{"formula": "tetragonal Ca2Cd3MgN2Sb2", "sg": "P4/mmm", "xc": "ML-r2SCAN", "F_vib including zero-point energy at 1000 K [meV per atom]": -405}
{"formula": "monoclinic Au2La2Se5Ti", "sg": "C2/m", "xc": "ML-r2SCAN", "F_vib including zero-point energy at 1000 K [meV per atom]": -496}
{"formula": "orthorhombic CO4RhZn", "sg": "Imma", "xc": "ML-r2SCAN", "F_vib including zero-point energy at 1000 K [meV per atom]": -149}
{"formula": "hexagonal As2PdYb", "sg": "P-62m", "xc": "ML-r2SCAN+rVV10", "F_vib including zero-point energy at 1000 K [meV per atom]": -473}
{"formula": "tetragonal STa3", "sg": "I4mm", "xc": "ML-r2SCAN", "F_vib including zero-point energy at 1000 K [meV per atom]": -384}
{"formula": "tetragonal OSeZr", "sg": "P4/nmm", "xc": "ML-r2SCAN", "F_vib including zero-point energy at 1000 K [meV per atom]": -286}
{"formula": "Ba2AlSe3", "sg": "Cmc21", "xc": "ML-r2SCAN", "F_vib including zero-point energy at 1000 K [meV per atom]": -486}
{"formula": "PrPu3Zr3ScF30", "sg": "P21/c", "xc": "ML-r2SCAN", "F_vib including zero-point energy at 1000 K [meV per atom]": -300}
{"formula": "monoclinic Ag7InLiSb11Se14", "sg": "C2/m", "xc": "ML-r2SCAN+rVV10", "F_vib including zero-point energy at 1000 K [meV per atom]": -528}
{"formula": "Li2HgGeTeSe3", "sg": "Cm", "xc": "ML-r2SCAN+rVV10", "F_vib including zero-point energy at 1000 K [meV per atom]": -438}
{"formula": "Mg2Ti3O8", "sg": "P4332", "xc": "ML-r2SCAN", "F_vib including zero-point energy at 1000 K [meV per atom]": -171}
{"formula": "monoclinic In2O12SbSr6", "sg": "C2/m", "xc": "ML-r2SCAN", "F_vib including zero-point energy at 1000 K [meV per atom]": -298}